Within ML-r2SCAN meta-GGA, a V$_{O}^{×}$ center in Dy$_3$AgRu$_4$O$_{14}$ in R$\bar{3}$m (O-rich) is found to have a formation energy E$_f$ of 2.51 eV. A neutral N vacancy in Cr7N in I4/mmm (N-rich) was studied in ML-r2SCAN meta-GGA, where its formation energy E$_f$ equals 2.73 eV. Within ML-r2SCAN meta-GGA, a V$_{S}^{×}$ center in BaMoS$_4$ in C2/m (S-rich) is found to have a formation energy E$_f$ of 1.49 eV. Within ML-r2SCAN meta-GGA, a V$_{O}^{×}$ center in Cs$_2$Ga$_2$Sb$_2$O$_7$ in P2$_1$ (O-rich) is found to have a formation energy E$_f$ of 3.56 eV. A V$_{Se}^{×}$ center in W$_3$In$_2$Se$_2$ in R$\bar{3}$m (Se-rich) was studied in ML-r2SCAN meta-GGA, where its formation energy E$_f$ equals 2.82 eV. A V$_{O}^{×}$ center in InTaO$_2$ in Pmm2 (O-rich) was studied in ML-r2SCAN meta-GGA, where its formation energy E$_f$ equals 5.31 eV. A v$_{N}^{×}$ center in V$_2$OsN in P6$_3$/mmc (N-rich) was studied in ML-r2SCAN meta-GGA, where its formation energy E$_f$ equals 3.00 eV. Within ML-r2SCAN+rVV10, a V$_{Sn}^{×}$ center in Ba$_2$CaSnS$_4$ in P2/m (Sn-rich) is found to have a formation energy E$_f$ of 2.03 eV. A neutral O vacancy in La2YAl3Te3O18 in Pc (O-rich) was studied in ML-r2SCAN+U, where its formation energy E$_f$ equals 2.46 eV. A neutral Th vacancy in HfThMnNb3Bi4 in Cmmm (Th-rich) was studied in ML-r2SCAN meta-GGA, where its formation energy E$_f$ equals 3.01 eV. A neutral missing S atom (VS) in monoclinic AlScLi$_2$S$_4$ in C2, monoclinic (under sulfur-rich conditions) was studied in ML-r2SCAN+rVV10, where its formation energy E$_f$ equals 4.09 eV. A V$_{Pd}^{×}$ center in YPdO$_2$ in P6$_3$/mmc (Pd-rich) was studied in ML-r2SCAN meta-GGA, where its formation energy E$_f$ equals 0.60 eV. Within ML-r2SCAN meta-GGA, a V$_{C}^{×}$ center in FeTaC$_2$ in Fd$\bar{3}$m (C-rich) is found to have a formation energy E$_f$ of -0.25 eV. A V$_{Ti}^{×}$ center in TiIr$_3$ in Pm$\bar{3}$m (Ti-rich) was studied in ML-r2SCAN meta-GGA, where its formation energy E$_f$ equals 5.63 eV. Within ML-r2SCAN+U, a v$_{O}^{×}$ center in NiV$_3$O$_7$ in Pnma (O-rich) is found to have a formation energy E$_f$ of 3.84 eV. Within ML-r2SCAN meta-GGA, a V$_{O}^{×}$ center in KBa$_7$Co$_4$Y$_4$O$_{24}$ in P$\bar{4}$3m (O-rich) is found to have a formation energy E$_f$ of -0.04 eV.